Throughout this document, values are a machine-learned model's estimates of what the named functional would produce, not calculations or measurements. Some random noise has been added.

Modelling the Sb(0001)/monazite-type LaPO4(010) boundary decorated with 11.6 H atoms per square nanometre (remark: not checked against measurements) with surrogate r2SCAN, one finds that the relaxed separation work (lower of the values for leaving the impurity on the film or on the substrate) is 0.1 J/m2.
With exchange and correlation described by surrogate r2SCAN, the work of separation (relaxed separated slabs minus the joined interface, per unit area, with the impurity on its preferred side) for the Ni(111)/ZrN(110) (rock salt structure) boundary decorated with 3.4e14 atoms/cm² of C (remark: not checked against measurements) is about 3.7 J/m².
Based on surrogate r2SCAN+rVV10, the relaxed work of adhesion for Au(111) in contact with NiGe(011) (MnP structure) across an interface containing N at a coverage of 0.20 ML (remark: this method has passed no lab check, and failed one on pairs that react) is estimated at 1.61 J/m2.
Surrogate r2SCAN | In(101) deposited over 3.7 atoms/nm² of Si on rock salt-type LiF(110) (remark: not checked against measurements) | work of separation (relaxed separated slabs minus the joined interface, per unit area, with the impurity on its preferred side) | 0.4 J/m²
The work of adhesion (energy per area to part the interface into relaxed surfaces, leaving the impurity where the energy is lower) for W(110)/rock salt-type NaF(001) with O at an areal density of 9.6 nm^-2 between film and substrate (remark: this method failed a lab check: a work of adhesion's change between two substrates), according to surrogate r2SCAN+rVV10, is about 0.5 J/m².
Property: impurity-modified work of separation; system: the Au(001)/MoO2(010) (tugarinovite structure) interface with S at an areal density of 12.4 nm^-2 (remark: not checked against measurements); surrogate r2SCAN value: 0.12 J/m2.
The entry for Pb(001) in contact with Ta-ended TaB2(0001) (aluminium diboride structure) across an interface containing 9.1e14 atoms/cm² of N (remark: this method has passed no lab check, and failed one on pairs that react) records the surrogate r2SCAN+rVV10 relaxed work of separation (cost per unit area of detaching the film, with the impurity on the more favourable face) as about 1.3 J/m².
